Estimates for ideal, clean interfaces

formula, method, remark, result
cubic HoTl(100) on a tetragonal Y2BiO2(101) substrate, ML-r2SCAN+rVV10, -, work of interfacial separation 2.26 J m⁻²
hexagonal Mg(0001) on a face-centered cubic Ni(111) substrate, ML-r2SCAN+rVV10, -, work of interfacial separation 2.93 J m⁻²
Cd(0001)/TaN-terminated TaN(11−21) (ε-TaN structure) interface, ML-r2SCAN+rVV10, "this method has passed no lab check, and failed one on pairs that react", work of separation (WoS) 1.71 J m⁻²
hexagonal LaGa2(10-11) on an α-Pt2Si(101) substrate, ML-r2SCAN+rVV10, -, work of interfacial separation 2.51 J m⁻²
hexagonal MnAs(10-10) on an orthorhombic Y3Ge5(001) substrate, ML-r2SCAN+rVV10, -, work of interfacial separation 1.54 J m⁻²
MAX-phase Zr2InN(0001) on a spinel Mg2GeO4(111) substrate, ML-r2SCAN+rVV10, this method failed a lab check: work of separation, work of interfacial separation 4.14 J m⁻²
hexagonal Co(0001) on a cubic MgAg(110) substrate, ML-r2SCAN+rVV10, -, work of interfacial separation 2.77 J m⁻²
cubic HfRu(111) on a pyrite-type PdSb2(111) substrate, ML-r2SCAN+rVV10, -, work of interfacial separation 3.88 J m⁻²
tetragonal FeNi(101) on a β-Mg2V2O7(001) substrate, ML-r2SCAN+rVV10, this method failed a lab check: work of separation, work of interfacial separation 1.21 J m⁻²
rhombohedral NaHoS2(10-14) on a γ-AgI(110) substrate, ML-r2SCAN+rVV10, -, work of interfacial separation 0.42 J m⁻²
fcc Pt(100) on an orthorhombic Cu2GeTe3(121) substrate, ML-r2SCAN+rVV10, -, work of interfacial separation 2.98 J m⁻²
orthorhombic FeAl3Si2(100) on an orthorhombic SiSe2(100) substrate, ML-r2SCAN+rVV10, this method failed a lab check: work of separation, work of interfacial separation 0.44 J m⁻²
cubic KCl(100) on a tetragonal PtS(001) substrate, ML-r2SCAN+rVV10, -, work of interfacial separation 0.21 J m⁻²
Li(110)/Ga2O3(0001) (corundum structure) interface, ML-r2SCAN+rVV10, this method failed a lab check: a work of adhesion's change between two substrates, work of separation (WoS) 2.57 J m⁻²
cubic Pd3Sn(110) on a cubic SrPd2(100) substrate, ML-r2SCAN+rVV10, -, work of interfacial separation 2.57 J m⁻²
P-31c Ti3O(10-10) on Fm-3m GdSb(100), ML-r2SCAN+rVV10, -, work of interfacial separation 2.63 J m⁻²
orthorhombic Bi2SiO5(110) on an orthorhombic Sr2Ge(001) substrate, ML-r2SCAN+rVV10, -, work of interfacial separation 1.94 J m⁻²
hexagonal K3Sb(0001) on a tetragonal ZnCN2(100) substrate, ML-r2SCAN+rVV10, -, work of interfacial separation 0.99 J m⁻²
cubic Si(111) on a rhombohedral Bi2Te2Se(0001) substrate, ML-r2SCAN+rVV10, -, work of interfacial separation 0.88 J m⁻²
B2 YAg(111) on an orthorhombic V2C(010) substrate, ML-r2SCAN+rVV10, -, work of interfacial separation 3.11 J m⁻²
Pm-3n Mo3Ge(100) on Pnma NiGe(001), ML-r2SCAN+rVV10, -, work of interfacial separation 3.42 J m⁻²
α-Al(110) on a hcp Os(10-10) substrate, ML-r2SCAN+rVV10, -, work of interfacial separation 4.08 J m⁻²
hexagonal Ru(0001) on a tetragonal TiAl3(001) substrate, ML-r2SCAN+rVV10, -, work of interfacial separation 4.88 J m⁻²
B2 HoMg(100) on a tetragonal Ga2AsP(001) [zincblende (100)] substrate, ML-r2SCAN+rVV10, this method failed a lab check: work of separation, work of interfacial separation 2.87 J m⁻²